{"compound": "crystalline CoV on amorphous HfO2 with 7 O/nm² between them", "method": "ML-r²SCAN", "remark": "a learned potential made the glass", "W_sep (unrelaxed) [J/m2]": 3.09}
{"compound": "crystalline Ta3WC4 on top of a-ZrO2", "method": "ML-r²SCAN", "remark": "a learned potential made the glass", "W_sep (unrelaxed) [J/m2]": 2.03}